Machine-learning estimates, not calculations

With ML-DFT-HSE06, we obtain for a Si(Al)-Li(Al) pair in theta-Al2O3 in C2/m, no. 12 an Eb for Li(Al)¹⁺ + Si(Al)¹⁺ → (Li(Al)–Si(Al))²⁺ (positive means attraction) of -0.19 eV.